# Properties predicted by machine learning for possibly hypothetical materials (not calculations)

Q: What does ML-HSE06 give for a (1 1 0) slab of Ba2PoS4 [Ama2, orthorhombic] (from the bulk band edges)?
A: The ionization energy is 5.96 eV.

Q: What does ML-r2SCAN give for scandium cobalt oxide (Sc3CoO6) [Cmc21, orthorhombic] (remark: without LO-TO splitting)?
A: The top optical phonon is 698 cm-1.

Q: What does ML-r2SCAN give for Y4Sc6Ga3Co6 [P1]?
A: The shear modulus is 30.4 GPa.

Task: estimate the ML-r2SCAN+rVV10 result for P-6m2 WC(10-10) on I23 Bi12SnO20(110) (remark: this method failed a lab check).
Answer: work of separation 0.68 J/m²

Task: estimate the ML-r2SCAN+rVV10 with HSE06 band edges result for P-3m1 PtSe2(0001) on Fm-3m MgO(100) (remark: this method failed a lab check).
Answer: electron barrier 4.92 eV

Task: estimate the ML-r2SCAN+rVV10 result for a (0 0 1) slab of lithium praseodymium copper selenide (Li2PrCuSe4) [I-42m, tetragonal].
Answer: surface energy 0.52 J/m2

Q: What does ML-r2SCAN give for glassy La–Si–Sc–O–N (24.8 at.% La, 12.6 at.% Si, 4.6 at.% Sc, 34.7 at.% O and 23.2 at.% N) (remark: a learned potential made the glass)?
A: The formation energy is -2.60 eV/atom.

Q: What does ML-r2SCANh give for Ba6YbCo(BO3)6 [R-3, rhombohedral]?
A: The static permittivity is 11.0.